CaV(SO4)2 (C2/m) by ML-r²SCAN+U -> distance to the next conduction band of its spin 0.2 eV
FrRbY2Te4 (I4/mcm) by ML-r²SCAN+rVV10 -> Poisson ratio 0.26
MgHgAs4S8 (P-1), T/K = 300 by ML-r²SCAN+rVV10 -> frequency below which heat is carried (50%) 28 cm-1
Mg4BeSe5 (I-4) by ML-r2SCAN -> hole polaron binding 75 meV
AgCu2InS4 (I-42m) by ML-r2SCAN -> wavelength (dip in reflectance) 608 nm
Si6Br5F (P43212) by ML-HSE06 -> estimated least direct gap 2.5 eV
ZrTi3C2 (P-3m1) by ML-r2SCAN -> interband ε2 (1.5 eV) 15
TiZrV2Sb2 (I4mm) by ML-r2SCAN -> interband ε2 (2 eV) 19
NiZn5O12 (P-1) by ML-r²SCAN+U+rVV10 shifted to the HSE06 gap -> efficiency of an ideal solar cell 0.5 μm thick by direct absorption 9 %
In3AlN4 (Cm), point defect N_{In}, at the defect's most favorable μ limit by ML-r²SCAN with HSE06 band edges (remark: further charges may be stable) -> formation energy with Fermi level at valence band top (charge -1) 7.4 eV
Y8RaP3Se4 (R-3m) by ML-r2SCAN -> elastic constant (C33) 119 GPa
KMg2F5 (Cmcm) by ML-r2SCAN -> elastic constant (C66) 30 GPa
P8H20S2V2 (P-1) by ML-r²SCAN+rVV10 shifted to the HSE06 gap -> onset of direct absorption at 1 per μm 3.2 eV
LaCo4Ga (Cmmm) by ML-r2SCAN -> mean interband ε2 from 800 to 2500 nm 45
Y8Co3 (R-3) by ML-r2SCAN -> volume 26 Å³ per atom
HgTcF6 (C2/m) by ML-r²SCAN+rVV10 shifted to the HSE06 gap -> refractive index at 589 nm (along c) 1.7
Ba6La6Al2Ag2O19 (P-1) by ML-r2SCAN -> refractive index 2.0
SrZnF4 (P21/c) by ML-r2SCAN -> elastic constant (C12) 50 GPa
Ac2YCd3Rh9S2 (R-3m) by ML-r2SCAN -> width of hyperbolic range 0.00 eV
YS2 (C2/m) by ML-r²SCAN+rVV10 and r²SCAN -> hole Frohlich coupling 1.5
cubic zirconia(111)/lanthanum ferrite (110) interface by ML-r²SCAN+rVV10 with HSE06 band edges -> conduction offset (film less substrate) 0.7 eV
TeSeO3 (C2) by ML-r²SCAN+rVV10 -> net magnetic moment 0.00 μB per atom
Fe4Pt5Zn (P4/mmm) by ML-r2SCAN -> lowest plasma frequency 5.5 eV
Ta4TeSe (C2/m) by ML-r2SCAN -> resistivity times mean free path along best axis 21 ×10⁻¹⁶ Ω m²